Q: What does ML-HSE06 hybrid DFT give for triclinic BeLi₂GeO₄ (P1̄, triclinic)?
A: The formation energy from the elements is -2.24 eV/atom.

Task: estimate the ML-r2SCAN+rVV10 with HSE06 band edges result for Ar(111) on top of AlF₃(011̄2).
Answer: valence band step from AlF₃ to Ar 2.19 eV

Task: estimate the ML-r2SCAN+rVV10 result for the ZrSiTe/monolayer GaS junction.
Answer: unrelaxed work of separation W_sep 0.24 J/m²

Q: What does ML-r2SCAN+rVV10 with HSE06 band edges give for rhombohedral BaTiO₃(112̄0) with a PrH₂(111) overlayer (remark: this method failed a lab check; 4f levels left out)?
A: The electron Schottky barrier is 0.18 eV.

Task: estimate the ML-r2SCAN meta-GGA result for V6Cr5Mn (Immm).
Answer: ω_p 5.11 eV

Q: What does ML-HSE06 hybrid DFT give for Li2NiO2 (R-3m)?
A: The high-frequency dielectric constant is 3.69.

Task: estimate the ML-r2SCAN meta-GGA result for monoclinic RhOF (P2₁, monoclinic).
Answer: m_h* 2.97 m₀

Task: estimate the ML-r2SCAN+rVV10 result for a neutral O vacancy in SrLa2CoO6 (P-1) (O-rich).
Answer: E_form 2.39 eV

Q: What does ML-HSE06+SOC give for the Ga₀.₅In₀.₅As/Al₀.₈₇₅In₀.₁₂₅As heterojunction on a (001) GaP substrate (remark: this method failed a lab check)?
A: The conduction band step from In₀.₅Ga₀.₅As to In₀.₁₂₅Al₀.₈₇₅As is 0.10 eV.

Q: What does ML-r2SCAN+rVV10 give for Ge₅₃Te₂₄Sb₂₃ glass (remark: a learned potential made the glass)?
A: The gravimetric density is 5.61 g/cc.

Task: estimate the ML-HSE06 hybrid DFT result for the (100) surface of LaAg(CO3)2 (C2/c) (from the bulk band edges).
Answer: ionization potential (IP) 7.57 eV

Task: estimate the ML-r2SCAN meta-GGA result for monoclinic V₃K₅BHO₁₂ (C2/c, monoclinic).
Answer: m_h* 22.8 m₀